| Crystal | Space group | Case | Functional | Remark | Result |
|---|---|---|---|---|---|
| CdSnRh2O6 | Cmmm | - | ML-r2SCAN | - | estimated band gap E_g 0.03 eV |
| tetragonal Cs2HgO2(001) contacted by orthorhombic TiSi(110) | - | - | ML-r2SCAN+rVV10 with HSE06 band edges | this method failed a lab check | electron injection barrier 1.52 eV |
| LiB2H7 | P4122 | - | ML-r2SCAN+rVV10 | - | ΔE_f -0.25 eV/atom |
| Zn2AlNbN4 | Pmn2_1 | (010) facet | ML-r2SCAN+rVV10 | - | ionization potential 5.80 eV |
| Pb3Ta2S4 | P-3m1 | - | ML-r2SCAN | - | electron-phonon resistivity at 300 K 44.2 μΩ-cm |
| W2SeO3 | Cc | - | ML-r2SCAN+D4 | - | mean κ_lat at 300 K with no phonon–isotope scattering (r2SCAN phonon BTE) 28.5 W m⁻¹ K⁻¹ |
| CeYNbO6 | Imm2 | - | ML-r2SCAN, quasi-harmonic to first order | - | direction-averaged linear expansion coefficient α_L(300 K) computed with the r2SCAN functional 9.5 ppm/°C |
| sulfur in ruthenium at 900 K | - | - | ML-r2SCAN | - | grain boundary segregation free energy -1.62 eV |
| 6H-SiC(000-1)–ErAs interface | - | - | ML-r2SCAN | - | interface energy 2.36 J/m2 |
| stack with a mixed oxide of sodium (75%) and magnesium (25%) between amorphous SiO2 and amorphous HfO2 | - | - | ML-r2SCAN | a learned potential made the glass; this method failed a lab check; the HfO2 is largely crystalline | V_t shift -1.325 V |
| CuGa2O2(VO4) | C2/m | - | ML-HSE06 | - | estimated band gap E_g 2.59 eV |
| Co2Ir | P4/mmm | (103) facet | ML-r2SCAN | - | electron work function 5.00 eV |
| TlSb2F7 | Pnma | - | ML-r2SCAN+rVV10 | - | shear modulus G 10.9 GPa |
| LaMg2Pt | Cmcm | - | ML-r2SCAN | without LO-TO splitting | highest optical phonon frequency at Γ 252 1/cm |
| P6/mmm YSi2(10-11) on I41/a ZrGeO4(103), fit 3 | - | - | ML-r2SCAN+rVV10 with HSE06 band edges | this method failed a lab check | electron injection barrier 1.92 eV |
| Mg5Rh2Pd | Immm | (110) facet | ML-r2SCAN+rVV10 | - | electron work function 3.68 eV |